Compound; Space group; System; Theory; Result
Ac2AsI2Cl; Ibam; at 300 K; ML-r2SCAN+rVV10; frequency below which heat is carried (50%) 37 cm-1
Na5YS4; Immm; -; ML-r²SCAN; hole mass (along c) 2.4 m_e
PrMnNi4; P-6m2; -; ML-r²SCAN; states at Fermi level 0.7 per eV per atom
BaAl2O4; Ama2; -; ML-r²SCAN; cohesive energy 6.3 eV/atom